Estimates, from a fitted model

# ML-estimated electrical resistivity [μΩ-cm]; ML-estimated modulus of rigidity [gigapascals]; ML-estimated compression modulus [GPa]; ML-estimated coefficient of thermal conductivity [W m⁻¹ K⁻¹]; ML-estimated heat of formation [eV atom⁻¹]
YTa4N4 is 62 153 270 17.4 -1.29
HoV2 is 100 24.1 85 8.7 0.01